Machine-learned estimates follow: all values approximate what the named method would give, and none is a calculation or measurement. Some random noise has been added.

When interstitial Hf with an interstitial Mn atom as its nearest neighbour in SiGe, ordered as zinc blende (the real alloy is random) is treated with ML-estimated HSE06, the pair binding energy (energy of the isolated neutral defects minus that of the neutral pair) is 1.4 eV.
In this work, the total binding energy (fully separated minus clustered, neutral charge states throughout) for the SGe2V cluster in silicon at the ML-estimated HSE06 level is about 4.00 eV.
The ML-estimated HSE06 number for the pair binding energy (neutral charge states, negative if unbound) of one Ta atom in an interstitial position and interstitial Ni on neighbouring sites in silicon is 1.0 eV.
Next is Ge (Fd-3m) containing Nb at an interstitial site and the F_i defect as nearest neighbours, where ML-estimated HSE06 puts the pair stabilization energy (energy saved by combining two neutral defects into a neutral complex) at 1.0 eV.
Question: For substitutional Bi paired with one Pt atom in an interstitial position at nearest-neighbour distance in Ge (Fd-3m), what is the binding energy (drop in energy from two distant neutral defects to one neutral pair) in ML-estimated HSE06? Answer: 0.6 eV.
The total association energy (energy released when the vacancy and all dopants come together, all species neutral) for a vacancy decorated with one Te and two C on adjacent substitutional sites in Ge, according to ML-estimated HSE06, is 3.0 eV.
The short answer is that the ML-estimated HSE06 total cluster binding energy for a vacancy decorated with one Se and one As on adjacent substitutional sites in Si (remark: all defects neutral) is 4.5 eV.
Within ML-estimated HSE06, the pairwise binding energy for a pair of adjacent defects in Si comprising Mo at a site normally held by Si and a substitutional In atom (remark: all defects neutral) comes to -0.11 eV.
Density functional theory with ML-estimated HSE06 puts the neutral binding energy (referenced to the two isolated neutral defects, positive if pairing is favoured) for the nearest-neighbour configuration of Be substituting for Ge and the Sr-on-Ge substitution in SiGe, ordered as zinc blende (the real alloy is random) at about 1.4 eV.
